Output of a DFT surrogate for real and hypothetical materials (not calculations)

[ML-r²SCAN] a-Si28.2La9.4Zr3.3O23.7N35.5 (remark: a learned potential made the glass): static k value = 13.8
[ML-r²SCAN] Fe8Al (space group I4/mmm), (103)-oriented surface: ΔE_CO* (r2SCAN) = -2.02 eV
[ML-r2SCAN+rVV10] lanthanum orthoniobate (LaNbO4) (space group P2_1/c), (100)-oriented surface: ionization energy = 6.48 eV
[ML-r2SCAN+U] RbBiF4 (space group R-3m), (01-18) surface: surface formation energy = 0.27 J/m^2
[ML-r2SCAN+rVV10 with HSE06 band edges] MgAu (100) contact on Mg3P2 (100) (remark: this method failed a lab check): n-type SBH = 0.64 eV
[ML-r2SCAN+rVV10 with HSE06 band edges] Pt3Sn (111) coating on orthorhombic perovskite-type YAlO3 (001): n-type SBH = 4.08 eV
[ML-r²SCAN] Ga2BP3O12 (space group P6_3/m): predicted bandgap = 5.83 eV
[ML-r2SCAN+rVV10] HfTe2 (0001)/Sm2O2Te (101) (remark: this method failed a lab check): work of separation W_sep = 0.52 J/m^2
[ML-HSE] amorphous Mg43Al41Si16 oxide (remark: a learned potential made the glass): predicted bandgap with tail states = 5.00 eV
[ML-r²SCAN] Zn4TeS3 (space group I-42m), at 300 K: phonon thermal conductivity of the isotopically pure crystal = 15.8 W/m-K
[ML-r2SCAN+rVV10] Bi4Au3Ce3 (space group I-43d): enthalpy of formation = -0.83 eV per atom
[ML-r²SCAN] Ge (001) contacted by RhSn2: interfacial energy γ = 0.79 J/m^2
[ML-r²SCAN] Si3GeS2 (space group Pnnm), temperature: 300 K: phonon thermal conductivity of the isotopically pure crystal = 16.6 W/m-K
[ML-HSE] Ru2VTaSb2 (space group Pm), Te_Sb (remark: further charges may be stable): charge-state transition level (+/0) referenced to the VBM = 0.99 eV
[ML-r²SCAN] La8NiCd3S16 (space group P6_3mc), (10-12)-oriented surface: surface formation energy = 0.67 J/m^2
[ML-r²SCAN] fcc gold, Mn at infinite dilution: dissolution energy from the elemental solute = -0.88 eV